Estimates, from a fitted model

For each compound: ML-estimated formation enthalpy [eV/at.]; ML-estimated bulk modulus [gigapascals]; ML-estimated volume per atom [Å³]; ML-estimated Debye temperature θ_D [kelvins]; ML-estimated point of fusion [kelvins]
LuBe₂ | -0.15, 90, 14.61, 400, 1687
SrGa₂Bi₂O₇ | -2.00, 67, 16.08, 280, 1390
CuSO₂ | -0.92, 40.0, 13.73, 300, 639
Tl₂Fe₂Cu₃S₈O₂₆ | -1.41, 45.6, 13.16, 340, 845
VN₃ | -0.13, 73, 10.68, 510, 987
CsTlF₂ | -2.26, 22.2, 24.6, 140, 729
C₂Ga (P4₂/mnm) | 0.36, 72, 13.46, 380, 1272
NbO₃ | -2.63, 108, 13.20, 440, 1620